Surrogate-model predictions

At the surrogate r2SCAN+rVV10 level, the TiSi2(111) (Fddd)/Ni2Si(101) interface shows an ideal work of separation (W_sep) of 3.4 J/m^2.